{"formula": "Mo6V3Ta2", "sg": "C2/m", "xc": "ML-r2SCAN meta-GGA", "N(EF) including spin-orbit coupling [per eV per atom]": 0.604}
{"formula": "Bi2ZnHf5", "sg": "I4/mcm", "xc": "ML-r2SCAN meta-GGA", "elastic tensor component C11 [GPa]": 207}
{"formula": "InGeSbO6", "sg": "P4_2nm", "xc": "ML-r2SCAN meta-GGA", "maximum ωLO(Γ) [1/cm]": 784}
{"formula": "LiTb2N", "sg": "P6_3/mmc", "xc": "ML-r2SCAN meta-GGA", "rms band velocity at the Fermi level [×10⁵ m/s]": 3.29}
{"formula": "InRhBa2H6", "sg": "Cmmm", "xc": "ML-r2SCAN meta-GGA", "conduction-band density-of-states effective mass [m₀]": 1.25}
{"formula": "PaCsH2Cl8", "sg": "P-1", "xc": "ML-r2SCAN + SOC", "valence-band spin-splitting coefficient α [eV Å]": 0.0000}
{"formula": "Zn6IrBa2", "sg": "P-3m1", "xc": "ML-r2SCAN meta-GGA", "ρλ along the worst axis [×10⁻¹⁶ Ω m²]": 19.8}
{"formula": "Cu2IrY", "sg": "Cmcm", "xc": "ML-r2SCAN meta-GGA", "lowest plasmon excitation energy [eV]": 12.6}
{"formula": "Mn8Ti3La", "sg": "Cm", "xc": "ML-r2SCAN meta-GGA", "elastic tensor component C12 [GPa]": 10}
{"formula": "ordered Al0.75In0.25Au", "sg": "P4/mmm", "xc": "ML-r2SCAN meta-GGA", "interband ε2 at 1 eV": 47.3}
{"formula": "Au14Pd2Zn3Zr4Sr6S9", "sg": "Amm2", "xc": "ML-r2SCAN meta-GGA", "N(EF) including spin-orbit coupling [per eV per atom]": 0.234}
{"formula": "NiCrNbTa7B", "sg": "Pnma", "xc": "ML-r2SCAN meta-GGA", "interband ε2 at 0.5 eV": 107}